Estimates, from a fitted model

# ML-estimated Debye temperature θ_D [kelvins]; ML-estimated volume per atom [Å³ per atom]; ML-estimated formation enthalpy [eV/atom]; ML-estimated bulk modulus B [GPa]
CuMg: 340, 15.5, -0.10, 69
FeSb3Rh: 270, 20, -0.25, 112
K6Zr3Ti3As22P3: 240, 24, -0.61, 38.8
MnTi: 430, 14.0, -0.27, 128
Hf4Co4Si7: 470, 14.0, -0.76, 178
MgBi2Se4: 190, 27, -0.61, 44.6
TmBeAl: 390, 17.6, -0.37, 86
CaRhSn3: 210, 23, -0.60, 74